Properties predicted by machine learning for real and hypothetical materials.

Calculations on the (001) surface of Ba2NbPd4 (I4/mmm) with ML-r2SCAN+rVV10 yield an electron work function of 1.9 eV.

Calculations on the (110) surface plane of ScTi2Te3 (P4/nmm, no. 129) with ML-r2SCAN meta-GGA yield an electron work function of 3.7 eV.

With ML-r2SCAN meta-GGA, we obtain for the (101) surface of PrAlGe (I41md) an electron work function of 3.2 eV.

Calculations on the (101) surface plane of Ta5Ru6Cu (Immm, no. 71) with ML-r2SCAN meta-GGA yield an electron work function of 4.3 eV.

Calculations on the (151) surface of FePt5 (Cmmm) with ML-r2SCAN meta-GGA yield an electron work function of 5.3 eV.

With ML-r2SCAN meta-GGA, we obtain for the (0001) surface of Ag3B3As2Pt3Au6 (R-3m) an electron work function of 4.8 eV.

With ML-r2SCAN meta-GGA, we obtain for the (110) surface plane of CsBa2Au4 (I4/mmm, no. 139) an electron work function of 2.3 eV.

Calculations on the (21-34) surface of Mg2VRh5B2 (R-3) with ML-DFT (PBEsol) yield an electron work function of 4.4 eV.

With ML-r2SCAN meta-GGA, we obtain for the (010) surface plane of FeNiPd (Imm2, no. 44) an electron work function of 4.7 eV.

Calculations on the (0001) surface of Rb6CuGe2 (R-3m) with ML-r2SCAN meta-GGA yield an electron work function of 1.8 eV.

With ML-r2SCAN meta-GGA, we obtain for the (01-13) surface plane of La2Sc2FeGe3SbO4 (P-3m1, no. 164) an electron work function of 3.5 eV.

With ML-r2SCAN meta-GGA, we obtain for the (211) surface plane of GdFe (Pm-3m, no. 221) an electron work function of 3.0 eV.